In place of calculations or measurements, all entries below give a machine-learned model's estimate of what the named method would yield. Some random noise has been added.

With exchange and correlation described by estimated HSE06, the binding energy (positive if they attract) (between neutral defects) for substitutional Al adjacent to an Ag interstitial defect (Al_Ge–Ag_i) in α-germanium is 1.2 eV.
Using estimated HSE06, we find that the binding energy (positive if they attract) (between neutral defects) for the zinc-silver pair (Zn(Ge)–Ag(i)) in diamond-cubic Ge is 1.1 eV.
The predicted binding energy Eb (isolated defects minus complex) for neutral defects for a H_Si-Cl_i pair in diamond cubic elemental silicon, using estimated HSE06, is 2.84 eV.
The estimated HSE06 prediction for the Eb (energy cost of separating the pair) for neutral pair from neutral constituents of the Na_Si-Tiᵢ associate in diamond cubic elemental silicon is 2.6 eV.
Here the trapping energy (energy released when the neutral cluster binds one more neutral interstitial) for an extra platinum atom between lattice sites bound to the vacancy-centred Ga3V cluster in diamond-cubic Ge (Fd-3m) is given by estimated HSE06 as 4.0 eV.
The estimated HSE06 prediction for the neutral-interstitial binding energy of an interstitial sodium atom trapped by a vacancy whose nearest neighbours include three N in diamond-cubic Ge (Fd-3m) is 3.69 eV.
In the estimated HSE06 description of a F interstitial defect next to an As dopant on a Ge site (F_i–As_Ge) in zincblende SiGe (compositionally ordered alloy), the binding energy (positive if they attract) (between neutral defects) is 1.56 eV.
The E_bind for neutral pair from neutral constituents (positive if bound) obtained with estimated HSE06 for vanadium replacing Si next to a Ta interstitial in zinc-blende Si0.5Ge0.5 (ordered alloy) is 1.93 eV.
For lanthanum at a substitutional site next to lithium at a substitutional site in diamond-cubic Ge (Fd-3m), the complex binding energy (positive if bound) for neutral defects at the estimated HSE06 level of theory is about 2.6 eV.
